Calculated results with some random noise added

Q: What does approximate hybrid DFT (HSE06) give for the vacancy–fluorine complex (V(Al)–F(O)) in theta-aluminum oxide [No. 12]?
A: The (+/0) thermodynamic transition level above the valence band edge is 0.93 eV.

Task: estimate the approximate hybrid DFT (HSE06) result for the manganese–gold complex (Mn(i)–Au(Si)) in c-silicon.
Answer: binding energy Eb for Au(Si) (q = -1) + Mn(i) (q = +1) ⇌ (Au(Si)–Mn(i)) (q = 0) (positive = bound) 1.49 eV

Task: estimate the approximate DFT (r2SCAN) result for migration of the titanium interstitial in polar orthorhombic hafnia [No. 29] (q=+2, unpaired electrons: 2) (remark: r2SCAN's barrier changed by +0.40 eV from the smaller supercell to the larger, so it may not be converged in the cell's size; If the spin changes on the way, to 0 unpaired electrons, the barrier in r2SCAN could be as low as 2.57 eV).
Answer: migration energy barrier along the [0 0 1] direction 3.03 eV

Task: estimate the approximate hybrid DFT (HSE06) result for B on C's site next to Sc on Si's site in 4H-SiC [P63mc] (remark: B_C–Sc_Si can rearrange into a lower defect).
Answer: binding energy Eb for B(C) (q = 0) + Sc(Si) (q = -1) ⇌ (B(C)–Sc(Si)) (q = -1) (positive = bound) 0.97 eV